Machine-learning estimates, not calculations

{"compound": "InGaZnO4", "space_group": "P2/m", "system": "Sr on Ga's site next to interstitial K, an ordered alloy", "method": "ML-estimated DFT-HSE06", "binding energy (positive if they attract) (Sr_Ga(-1) + K_i(+1) → Sr_Ga–K_i(0)) [eV]": 0.53}
{"compound": "bixbyite In2O3", "space_group": "Ia-3", "system": "P on O's site next to W on In's site", "method": "surrogate DFT-HSE06", "binding energy (positive if they attract) (P_O(+1) + W_In(+3) → P_O–W_In(+4)) [eV]": -0.49}
{"compound": "SiC", "space_group": "F-43m", "system": "Mn migration by the vacancy mechanism, 3C, on C's site, paired with a vacancy of C, charge +2", "method": "surrogate DFT-r2SCAN", "migration barrier [eV]": 5.5}
{"compound": "alpha-OSn", "space_group": "#129", "system": "(Ga_{Sn} + Ge_{Sn}) complex", "method": "estimated DFT-HSE06", "remark": "shallow levels aren't counted", "transition level below conduction band (0/-1) [eV]": 0.36}